Source of all values: a machine-learned model estimating the named method's output, not calculations or measurements. Some random noise has been added.

With ML-r2SCAN, the segregation energy per atom (most stable interface position minus a position inside the semiconductor) for the Al_Si substitutional defect sitting between the MoNi3 (relaxed from COD 1522820) film and the Si(110) surface (remark: an idealized interface) is -1.16 eV.
For reference, the ML-r2SCAN segregation energy (best interface site versus semiconductor bulk, negative values favour pile-up) for Ga (α-gallium) on SiGe(001) with Sb occupying one Si site at the interface (remark: an idealized interface) is -0.93 eV.
Density functional theory with ML-r2SCAN puts the minimum segregation energy (interface minus semiconductor interior, at the most favourable site) for the N_Si substitutional defect sitting between the amorphous Ga0.9Al0.1O1.5 film and the Si(001) surface (remark: an idealized interface; a learned potential made the glass) at -1.9 eV.
With ML-r2SCAN, the best-site segregation energy (interface minus semiconductor interior) for P occupying one Si site at the Si(110) face beneath a layer of Mo3Ge (A15) (remark: an idealized interface) is about -1.32 eV.
Q: What is the ML-r2SCAN dopant segregation energy for a single Mo interstitial at the NbB/Si(001) interface (remark: an idealized interface)? A: -3.08 eV.
System: interstitial H at an interface site in the ZrSi/Ge(110) stack (remark: an idealized interface); functional: ML-r2SCAN; segregation energy (final minus initial energy as the dopant leaves the semiconductor interior for the best interface site): -1.2 eV.
Entry for an extra B atom between lattice sites sitting between the ErBi film and the Si(111) surface (remark: an idealized interface): ML-r2SCAN segregation energy = -2.51 eV.
The short answer is that the ML-r2SCAN segregation energy per atom (most stable interface position minus a position inside the semiconductor) for a substitutional Ge atom at the buried interface of ZrAs (relaxed from COD 9008970)-covered Si(111) (remark: an idealized interface) is -0.32 eV.
The predicted segregation energy (best interface site versus semiconductor bulk, negative values favour pile-up) for C on a host lattice site placed at the PtSn-on-Si(111) interface (remark: an idealized interface), using ML-r2SCAN, is about -0.5 eV.
In the case of Sb on a host lattice site at the plane of contact between Zr2Si and Ge(111) (remark: an idealized interface), the segregation energy per dopant atom from ML-r2SCAN is -2.09 eV.
Here the segregation energy (energy change on moving the dopant from inside the semiconductor to its most stable interface site) for a single S interstitial at the interface of Si(001) with an overlayer of TaIr3 (remark: an idealized interface) is given by ML-r2SCAN as -1.15 eV.
